Estimates, from a fitted model

For each compound: ML-estimated average volume per atom [Å³ per atom]; ML-estimated coefficient of linear thermal expansion [10⁻⁶/K]
Al3 Cl12 Cs2 Li1: 29.6 33
Pt3 Te2 Y2: 22.6 12
Pt2 Zn11: 14.71 18
LaMg2Pt: 22.8 15
RbC8Br3N6: 19.85 33
Fe0.92Ru0.08B2: 7.84 10
Co4 Ga14 Tm5 (space group P21/c, monoclinic): 17.01 14
H4 K2 O10 Se2 Zn1: 12.49 24